Estimates, from a fitted model

Columns: ML-estimated electrical resistivity [μΩ cm]; ML-estimated thermal conductivity k [W/mK]; ML-estimated melting temperature [K]
TaRuIrGa | 64 11.0 2138
Cu$_{10}$Na | 4.82 154 1212
Er$_5$Ag$_2$C$_2$ | 68 8.2 1588
Lu$_2$InIr | 31.5 25.5 1792
PW$_4$ | 77 14.1 2472
Re$_2$Hg$_2$O$_7$ | 392 3.10 1304
Si$_7$Ni$_3$ | 17.4 54 1402
SrFe$_2$As$_{1.2}$P$_{0.8}$ | 213 3.24 1577
V$_2$Ga$_2$Sb | 81 3.58 1318
CaNiSi$_3$ | 27.7 32.2 1417
ErB2Ru2C | 68 19.7 2135
GePt3 | 136 1.50 1450
Sr(ZnPd)$_2$ [I4/mmm, tetragonal] | 12.1 63 1136
NbPtGaN | 93 12.3 1624
Sc$_5$Si$_4$ | 106 3.56 1917
Yb$_{0.95}$Sc$_{0.05}$ [P4$_1$32, cubic] | 41.5 1.35 1007
Na$_{1.8}$Mo$_6$Se$_{1.8}$S$_{4.2}$ | 125 2.94 1290
NdGeAg | 129 1.95 1631
CoNi2Sb2 | 33.2 25.0 1244
LaGeRu | 104 10.3 1799
Co$_5$SiB$_2$ | 67 16.0 1546
Pd$_3$Si [Fm$\bar{3}$m, cubic] | 49.6 12.1 1520
LiSr | 22.5 35.3 658
SbP | 82 9.2 916
Fe$_3$PtTa | 95 11.3 1823
EuCo$_2$As$_{1.57}$P$_{0.43}$ | 97 10.8 1486
Gd$_4$Ni$_3$O$_{10}$ | 243 4.57 1863
K$_{0.95}$Co$_{0.75}$Ni$_{1.11}$Se$_2$ | 189 2.54 1124
Ce2(Ho2Ge)3 | 191 1.18 1647
MgNiAs | 55 16.1 1267
MnFe2Ru9 | 27.3 32.8 1999
CoNi$_2$B$_2$C | 49.6 20.6 1423